Calculated results with some random noise added

With approximate HSE06, we obtain for Bi on Si's site next to C on Si's site in silicon a charge transition level (0/-1) below the conduction band minimum of 0.14 eV.
With approximate HSE06, we obtain for Lu on the Hf sublattice and Zr substituting for Hf on neighbouring sites in baddeleyite-type HfO2 a distance of the +1/0 level below the conduction band of 5.06 eV.
Calculations on the Si monovacancy adjacent to the P_Si substitutional defect in β-Si3N4 with approximate HSE06 (remark: the host may rearrange around P_Si–v_Si(-1); the host may rearrange around P_Si–v_Si(-2); P_Si–v_Si can rearrange into a lower defect) yield a depth of the -1/-2 level below the CBM of 3.42 eV.
With approximate HSE06, we obtain for a phosphorus atom occupying a nitrogen site beside phosphorus replacing a nitrogen atom in wurtzite GaN a +2/0 level below the conduction band minimum of 2.36 eV.
Calculations on one Si atom in place of a host Al atom in the first coordination shell of the B-on-Al substitution in 2H-AlN with approximate HSE06 yield a depth of the +1/0 level below the CBM of 0.6 eV.
Calculations on Se at a site normally held by As paired with N at a site normally held by As at nearest-neighbour distance in zinc-blende GaAs [F-43m] with approximate HSE06 (remark: the host may rearrange around N_As–Se_As(-1)) yield a transition level below conduction band (+1/-1) of 0.15 eV.
Calculations on the C_Al-Si_Al pair in α-Al2O3 [R-3c] with approximate HSE06 yield a CBM-referenced depth of ε(+1/0) of 3.11 eV.
With approximate HSE06, we obtain for a complex of gallium in place of one magnesium atom and nitrogen substituting for oxygen in MgO [Fm-3m] a +2/+1 transition level relative to the CBM (downward) of 6.11 eV.